- TiS$_{2}$ contact to 1L-ZrSe$_{2}$: ML-r2SCAN+rVV10 unrelaxed work of separation W$_{sep}$ 0.24 J/m2
- Pt$_{3}$Sn(111) contact to 1L-Bi$_{2}$Te$_{3}$: ML-r2SCAN+rVV10 unrelaxed work of separation W$_{sep}$ 1.13 J/m2
- monolayer Bi2Se3 on WSi2(110): ML-r2SCAN+rVV10 unrelaxed work of separation W$_{sep}$ 1.46 J/m2
- CoSi$_{2}$(111) contact to 1L-BiOI: ML-r2SCAN+rVV10 unrelaxed work of separation W$_{sep}$ 0.28 J/m2
- monolayer ZrNCl on Ta2Se: ML-r2SCAN+rVV10 unrelaxed work of separation W$_{sep}$ 0.31 J/m2
- Sn(101) contact to 1L-GaSe: ML-r2SCAN+rVV10 unrelaxed work of separation W$_{sep}$ 0.28 J/m2
- Pb(111) contact to 1L-PbI$_{2}$: ML-r2SCAN+rVV10 unrelaxed work of separation W$_{sep}$ 0.25 J/m2
- monolayer BiOCl on ZrSiTe: ML-r2SCAN+rVV10 unrelaxed work of separation W$_{sep}$ 0.20 J/m2